# A fitted model's guesses for possibly hypothetical materials (not first-principles results)

TiGa3 on N-terminated diamond(001) by ML-r2SCAN with HSE06 band edges (remark: this method failed a lab check) → n-SBH 3.20 eV
β-Ga2O3 (001)–K interface by ML-r2SCAN with HSE06 band edges (remark: this method failed a lab check) → n-SBH 0.02 eV
6H-SiC (0001)–Au3Zn interface by ML-r2SCAN with HSE06 band edges (remark: this method failed a lab check) → n-SBH 1.36 eV
MoPt2Si3 on ZnO(0001) by ML-r2SCAN with HSE06 band edges (remark: this method failed a lab check) → n-SBH -0.69 eV